Machine-learning estimates, not calculations

According to estimated r²SCAN+rVV10, CuAu(101) on LaInO3(010) (orthorhombic perovskite structure) (remark: this method failed a lab check: a work of adhesion's change between two substrates) has an ideal work of separation (W$_{sep}$) of 1.67 J/m^2. According to estimated r²SCAN+rVV10, the rock-salt niobium nitride (100)/dysprosium dihydride (111) interface has a separation work of 2.06 J/m^2.